Within ML-r2SCAN+rVV10, a neutral Te vacancy in Mg4BeTe5 (P3m1) (Te-rich) is found to have a formation energy of 3.39 eV.

Within ML-r2SCAN meta-GGA, a neutral Ge vacancy in Cu8Ge (I4/mmm) (Ge-rich) is found to have a formation energy of 1.11 eV.

Within ML-r2SCAN meta-GGA, a neutral O monovacancy (VO) in LaTl4Ir4O15 (P21/m, #11) (μ_O at the O-rich limit) is found to have a formation energy of 0.65 eV.

A neutral Ag monovacancy (VAg) in Ag2CdSiS4 (C2/m, #12) (μ_Ag at the Ag-rich limit) was studied in ML-r2SCAN+rVV10, where its formation energy equals 0.66 eV.